{"compound": "RhAuBi₄", "space_group": "C2/c", "method": "ML-r2SCAN", "width of hyperbolic range [eV]": 0.000}
{"compound": "Sc₁₂Sn₆HgSb₁₀As", "space_group": "P4̄2m", "method": "ML-r2SCAN+rVV10", "width of hyperbolic range [eV]": 0.000}
{"compound": "Y₄Ni₃", "space_group": "C2/m", "method": "ML-r2SCAN", "width of hyperbolic range [eV]": 0.000}
{"compound": "Mn₂Pd₂Be", "space_group": "Immm", "method": "ML-r2SCAN", "width of hyperbolic range [eV]": 0.000}